Estimates, from a fitted model

Columns: ML-estimated mean atomic volume [Å³/atom]; ML-estimated enthalpy of formation [eV/atom]; ML-estimated Debye temperature [K]; ML-estimated hardness H [GPa]; ML-estimated shear modulus μ [GPa]
CrPd2: 14.37 -0.11 330 2.94 69
F6Rh: 13.72 -1.24 220 2.04 10.1
Zr2TeAs2: 22.8 -1.15 290 4.26 45.0
K6Zn2PbAg2O8: 18.18 -1.34 250 2.46 18.4
Sc3AlGe: 20.5 -0.75 460 7.9 62
Hf9H4SeSN2: 13.89 -1.09 330 8.6 84
EuSc5: 28.0 -0.06 260 0.73 23.1
InTeMoHO7: 13.45 -1.59 270 3.67 21.7
BrFeTe: 25.9 -0.44 170 1.62 13.7
Tb3OBi5: 27.1 -1.23 150 1.93 21.7
Fe3H24C6N6O4: 8.54 -0.41 380 1.83 11.6
CaCo3Ir4O12: 10.43 -1.28 410 12.8 70
CaPrO3: 14.68 -3.36 420 6.7 59
Dy4Ge2S3O7 [I41/amd, #141]: 15.07 -2.84 370 6.3 56
Cs2Sc2AsHO10: 16.21 -2.01 300 3.47 21.4
Ca3Ga3SbSi2O14: 12.32 -2.78 450 7.4 38.5